crystal	symmetry	theory	imaginary part of the interband dielectric function at 1 eV
tetragonal Ag-Fe-Sn compound Ag$_{9}$Fe$_{2}$Sn	P4/mmm	ML-r2SCAN	42.1
monoclinic RhZr$_{2}$Te$_{4}$ (rhodium zirconium telluride)	C2/m	ML-r2SCAN+rVV10	24.6
cubic Rh-Ti compound Rh$_{7}$Ti	Fm$\bar{3}$m	ML-r2SCAN	70
cubic OTl$_{3}$	Pm$\bar{3}$m	ML-r2SCAN	15.8
WPtBi	P63/mmc	ML-r2SCAN	30.0
tetragonal Ba$_{6}$BiAs$_{2}$Ir	I4/mmm	ML-r2SCAN+rVV10	3.38
monoclinic Cu-Ni-Ru-Rh compound Cu$_{6}$Ni$_{9}$Ru$_{2}$Rh	C2/c	ML-r2SCAN	66
orthorhombic CuBe$_{3}$MgGe$_{6}$Sb$_{5}$	Cmmm	ML-r2SCAN	15.0